Machine-learning estimates.

[ML-r2SCAN] amorphous SiO2/HfO2 interface modified by an oxide layer of 75 at.% Ti and 25 at.% U on a cation basis (remark: a learned potential made the glass; this method failed a lab check; the HfO2 is largely crystalline): threshold shift = -0.181 V
[ML-r2SCAN] amorphous SiO2/HfO2 with an oxide layer of 50% La and 50% Nb, at 10.9×10¹⁴ cations/cm² (remark: a learned potential made the glass; this method failed a lab check; the HfO2 is largely crystalline): threshold shift = -0.374 V
[ML-r2SCAN] amorphous SiO2/HfO2 interface modified by an oxide layer of 50 at.% Ac and 50 at.% Zr on a cation basis (remark: a learned potential made the glass; this method failed a lab check; the HfO2 is largely crystalline): threshold shift = -0.408 V
[ML-r2SCAN] amorphous SiO2/HfO2 interface modified by an oxide layer of 50 at.% Be and 50 at.% Nb on a cation basis (remark: a learned potential made the glass; this method failed a lab check; the HfO2 is largely crystalline): threshold shift = -0.029 V
[ML-r2SCAN] amorphous SiO2/HfO2 with an oxide layer of 75% Na and 25% Mg (remark: a learned potential made the glass; this method failed a lab check; the HfO2 is largely crystalline): threshold shift = -1.325 V
[ML-r2SCAN] amorphous SiO2/HfO2 stack with a layer of thulium oxide (remark: a learned potential made the glass; this method failed a lab check; the HfO2 is largely crystalline): threshold shift = -0.244 V
[ML-r2SCAN] a-SiO2/a-HfO2 heterostructure with a ternary oxide interlayer of 50 cation% Pm and 50 cation% Sm at a cation sheet density of 10.9×10¹⁴ cm⁻² (remark: a learned potential made the glass; this method failed a lab check; the HfO2 is largely crystalline): threshold shift = -0.530 V
[ML-r2SCAN] amorphous SiO2/HfO2 interface modified by an oxide layer of 75 at.% Mg and 25 at.% Zr on a cation basis (remark: a learned potential made the glass; this method failed a lab check; the HfO2 is largely crystalline): threshold shift = -0.279 V